crystal, method, remark, electron barrier [eV]
ZrC (100)/1L PtS2 contact, ML-r2SCAN+rVV10 with HSE06 band edges, this method failed a lab check, 0.60
Mg (0001)/1L WSi2N4 contact, ML-r2SCAN+rVV10 with HSE06 band edges, this method failed a lab check, 0.71
Nb (110)/1L arsenene contact, ML-r2SCAN+rVV10 with HSE06 band edges, this method failed a lab check, 0.86
NbC (100)/1L MoS2 contact, ML-r2SCAN+rVV10 with HSE06 band edges, this method failed a lab check, 0.19
Cd (0001)/1L h-BN contact, ML-r2SCAN+rVV10 with HSE06 band edges, this method failed a lab check, 2.42
TaC (100)/1L SnS contact, ML-r2SCAN+rVV10 with HSE06 band edges, this method failed a lab check, 0.54
NbN (100)/1L SnO contact, ML-r2SCAN+rVV10 with HSE06 band edges, this method failed a lab check, 1.36
Au (100)/1L SnSe contact, ML-r2SCAN+rVV10 with HSE06 band edges, this method failed a lab check, 0.85